Estimates for ideal, clean interfaces

1. I4/mcm Hf2Ge(112) on P-3m1 CaO2H2(0001): ML-r2SCAN+rVV10 (remark: this method failed a lab check: work of separation) work of separation (WoS) 0.93 J m-2
2. Ta₃B₂(100)/SrWO₄(101): ML-r2SCAN+rVV10 (remark: this method failed a lab check: work of separation) work of separation (WoS) 1.26 J m-2
3. Ag₂GeS₃(100)/GaSb(110): ML-r2SCAN+rVV10 work of separation (WoS) 0.26 J m-2
4. Cu₂SnTe₃(101)/Rb₂PbCl₆(111): ML-r2SCAN+rVV10 (remark: this method failed a lab check: work of separation) work of separation (WoS) 0.99 J m-2
5. Pnma Ni2Si(100) on Im-3m Nb(100): ML-r2SCAN+rVV10 work of separation (WoS) 4.64 J m-2
6. Au(100)/CuScO₂(112̄2): ML-r2SCAN+rVV10 (remark: this method failed a lab check: work of separation) work of separation (WoS) 1.38 J m-2
7. Pm-3m Ni3Si(111) on P4/nmm PbBrF(001): ML-r2SCAN+rVV10 (remark: this method failed a lab check: work of separation) work of separation (WoS) 0.64 J m-2
8. Te₂SO₇(010)/cubic PbTiO₃(100): ML-r2SCAN+rVV10 work of separation (WoS) 0.2 J m-2
9. CrB(111)/BaAgSb(101̄0): ML-r2SCAN+rVV10 (remark: this method failed a lab check: work of separation) work of separation (WoS) 1.39 J m-2
10. TaSi₂(101̄1)/MgTe(101̄0): ML-r2SCAN+rVV10 (remark: this method failed a lab check: work of separation) work of separation (WoS) 0.99 J m-2
11. ErMg(111)/ScB₂(101̄1): ML-r2SCAN+rVV10 work of separation (WoS) 2.8 J m-2
12. P6/mmm AlB2(10-12) on P-6m2 TaN(10-10): ML-r2SCAN+rVV10 work of separation (WoS) 2.53 J m-2
13. Pnma PtGe(011) on Fm-3m Pt(100): ML-r2SCAN+rVV10 work of separation (WoS) 3.47 J m-2
14. Pmmn Ag3Sn(100) on Fm-3m InTe(111): ML-r2SCAN+rVV10 work of separation (WoS) 0.99 J m-2
15. MnAs(101̄0)/ZrTe₃(001): ML-r2SCAN+rVV10 work of separation (WoS) 0.46 J m-2
16. P4/nmm LaCuOSe(100) on P63mc BeO(10-10): ML-r2SCAN+rVV10 work of separation (WoS) 0.98 J m-2
17. Si₃N₄(101̄0) (α-silicon nitride structure)/TiN(001) interface: ML-r2SCAN+rVV10 (remark: this method failed its lab check) interfacial cleavage energy 1.67 J m-2
18. MnTe(0001)/BaS₃(101): ML-r2SCAN+rVV10 work of separation (WoS) 0.73 J m-2
19. Lu(0001)/HfSi₂(001): ML-r2SCAN+rVV10 work of separation (WoS) 3.21 J m-2
20. Ba₂In₂O₅(100)/Sr₂TiO₄(001): ML-r2SCAN+rVV10 work of separation (WoS) 1.45 J m-2
21. Fe₃Al₂Si₄(021)/HfN(100): ML-r2SCAN+rVV10 work of separation (WoS) 2.68 J m-2
22. WB(001)/PaN(100): ML-r2SCAN+rVV10 work of separation (WoS) 2.95 J m-2
23. rhombohedral InSe(0001)/CaMg₂N₂(0001): ML-r2SCAN+rVV10 work of separation (WoS) 0.41 J m-2
24. Ag(001) on NbN(001) (rock salt structure): ML-r2SCAN+rVV10 (remark: this method has passed no lab check, and failed one on pairs that react) interfacial cleavage energy 1.54 J m-2